Estimates from a network trained on simulations for known or invented materials

K2Ac2YNpBi2Se8 (space group P42nm) by ML-r2SCAN+rVV10 shifted to the HSE06 gap -> direct optical absorption coefficient α at λ = 589 nm 8.3 per μm
tetragonal Li₂CdGeS₄ (space group I4̄2m, No. 121) by ML-r2SCAN+rVV10 and r2SCAN -> largest shear piezoelectric modulus d 11.5 pC/N
monoclinic ordered Sc₂Se₀.₅S₂.₅ (space group Cm, No. 8) by ML-r2SCAN+rVV10 and r2SCAN -> maximum polar-mode LO frequency ωLO 401 cm⁻¹
trigonal K₄PaO₄ (space group P3, No. 143) by ML-r2SCAN+rVV10 -> optical reflectivity R at 450 nm 6.0 %
AgH2C10O4F12 (space group P-1) by ML-r2SCAN+rVV10 shifted to the HSE06 gap -> direct absorption onset at α = 10 μm⁻¹ 3.41 eV
Sn3SiO8 (space group Immm), at 300 K by ML-DFT (r2SCAN) -> κL along c 18.0 W/(m K)
triclinic AgPbF₆ (space group P1̄, No. 2) by ML-DFT (r2SCAN) -> formation enthalpy with spin-orbit coupling -1.78 eV atom⁻¹
monoclinic AgZnGa₆ (space group C2/m, No. 12) by ML-DFT (r2SCAN) -> average interband contribution to Im(ε) in the 800–2500 nm range 76.3
orthorhombic Rh₃BiO (space group Pmc2₁, No. 26) by ML-DFT (r2SCAN) -> ρ0λ along the best axis 16.0 ×10⁻¹⁶ Ω m²
glassy Ge₂₃Ag₇₇ by ML-r2SCAN+rVV10 (remark: a learned potential made the glass) -> average number of nearest neighbors per atom 9.6
Zn2LaSbO6 (space group P-3) by ML-DFT (r2SCAN) -> bulk modulus B 131 GPa
monoclinic Cd₂ZnWO₆ (space group P2₁/c, No. 14) by ML-hybrid DFT (HSE06) -> estimated band-gap energy (incl. SOC) 3.69 eV
rhombohedral CaCo₁₂Ga₆ (space group R3̄m, No. 166) by ML-DFT (r2SCAN) -> θD 386 K
orthorhombic InMoO₄ (space group Cmmm, No. 65) by ML-DFT (r2SCAN) -> gap to the next-higher conduction band 0.65 eV
MnGaAlTe3Se (space group P1) by ML-r2SCAN+rVV10 and r2SCAN -> highest electromechanical coupling constant K² (thickness mode) 0.21 %
monoclinic Mn₅Ag₂Bi₆S₁₂O₅₂ (space group P2₁/c, No. 14) by ML-r2SCAN+U -> density of states effective mass for electrons 5.4 m0